Estimated by a model fitted to DFT

According to ML-estimated r2SCAN+rVV10, α-Tl(10-11)/tetragonal SrGa4(112) has a work of separation W_sep of 0.93 J m-2.